These calculated values have been blurred a little, so none is exact

- c-Si, (Ni_{i}–Al_{Si}) defect complex: approximate HSE06 binding energy (positive if they attract) (Fermi level at the valence band's top) 0.82 eV
- wurtzite AlN, (O_{N}–C_{N}) defect complex: approximate HSE06 binding energy (positive if they attract) (Fermi level at the conduction band's bottom) -0.45 eV
- anatase TiO2 (I4_1/amd), (H_{i}–Al_{Ti}) defect complex: approximate HSE06 transition level below conduction band (+1/0) 2.83 eV
- In2O3 (Ia-3), Pd_{i} migration, bixbyite, +2 charge state, unpaired electrons: 2: approximate HSE06 (remark: The lowest form's or the saddle's largest moves, in the smaller cell and then in HSE06, add up to over 0.8 Å, so HSE06's value is less sure; If the spin changes on the way, to 0 unpaired electrons, the barrier in r2SCAN could be as low as 1.35 eV; If the spin changes on the way, to 0 unpaired electrons, the barrier in HSE06 could be as low as 1.25 eV) migration barrier (in all three dimensions) 1.27 eV
- diamond-cubic Ge (Fd-3m), N on Ge's site next to interstitial O: approximate HSE06 binding energy (positive if they attract) (Fermi level at mid-gap) 0.92 eV
- α-quartz GeO2 (P3121), Hf on Ge's site next to P on Ge's site: approximate HSE06 (remark: the host may rearrange around Hf_Ge–P_Ge(-1); the host may rearrange around P_Ge(-1)) binding energy (positive if they attract) (Hf_Ge(0) + P_Ge(-1) → Hf_Ge–P_Ge(-1)) 0.99 eV
- monoclinic HfO2 (P21/c), La on Hf's site next to Y on Hf's site: approximate HSE06 (remark: the host may rearrange around La_Hf–Y_Hf(0)) transition level above valence band (0/-2) 1.15 eV
- cuprite (Cu2O), (Na_{Cu}–Na_{Cu}) defect complex: approximate HSE06 binding energy (positive if they attract) (Fermi level at the valence band's top) -0.03 eV
- α-quartz SiO2 (P3_221), (Ge_{Si}–C_{Si}) defect complex: approximate HSE06 (remark: the host may rearrange around C_Si–Ge_Si(-2)) transition level above valence band (0/-2) 7.15 eV
- monoclinic ZrO2, (O_{i}–O_{i}) defect complex: approximate HSE06 (remark: O_i–O_i(0) is lower with its parts further apart) binding energy (positive if they attract) (O_i(0) + O_i(0) → O_i–O_i(0)) 0.11 eV
- 2H-MoS2 (P6_3/mmc), (O_{S}–F_{S}) defect complex: approximate HSE06 binding energy (positive if they attract) (Fermi level at the conduction band's bottom) 0.39 eV
- 3C-SiC (F-43m), N on C's site next to a vacancy of C: approximate HSE06 transition level above valence band (+2/+1) 1.12 eV
- alpha-Al2O3 (R-3c), C on O's site next to Mg on Al's site: approximate HSE06 binding energy (positive if they attract) (C_O(+1) + Mg_Al(-1) → C_O–Mg_Al(0)) 0.48 eV
- zinc-blende GaAs, (V_{Ga}–In_{Ga}) defect complex: approximate HSE06 (remark: In_Ga–v_Ga can rearrange into a lower defect) transition level below conduction band (0/-1) 0.81 eV
- ZnS (F-43m), O–vacancy pair moving on the S sublattice, zinc-blende, neutral: approximate r²SCAN migration barrier (in all three dimensions) 2.2 eV
- cubic Sc2O3 (Ia-3), vacancy of Sc next to interstitial H: approximate HSE06 transition level below conduction band (0/-2) 4.33 eV